A fitted model's guesses (not simulated directly):

Within ML-r²SCAN, BaPrPb(213̄0) (space group P6₃/mmc) is found to have a work function of 2.63 eV.

CuTe₂Se(1 1 0) (space group I4mm) was studied in ML-r2SCAN+rVV10, where its work function equals 4.83 eV.

Within ML-r²SCAN, Fe₂Au₃B(0 0 1) (space group P2₁/m) is found to have a work function of 4.78 eV.

The (10-12) surface of Ti5AlGe3 (space group P63/mcm) was studied in ML-r²SCAN, where its work function equals 4.05 eV.

The (001) surface of NiAu (space group Pmma) was studied in ML-r²SCAN, where its work function equals 5.03 eV.

Ca₄HfN₅(3 1 2̄) (space group C2/m) was studied in ML-r²SCAN, where its work function equals 3.46 eV.

Within ML-r²SCAN, Ta₄Ag₂Pd₄Se₂S(1 1 0) (space group I4̄) is found to have a work function of 4.29 eV.

Within ML-r²SCAN, the (101) surface of Fe4Ni2Ge9Pd9 (space group I4mm) is found to have a work function of 4.69 eV.

CaPdBi(1 1 0) (space group F4̄3m) was studied in ML-r²SCAN, where its work function equals 3.74 eV.

W₂MoN₅(011̄1) (space group P3) was studied in ML-r²SCAN, where its work function equals 4.96 eV.

Li₂Nb₃O₃(101̄7) (space group R3̄m) was studied in ML-r²SCAN, where its work function equals 3.06 eV.

In₂Hf₅N₃(011̄5) (space group R3̄m) was studied in ML-r2SCAN+rVV10, where its work function equals 3.72 eV.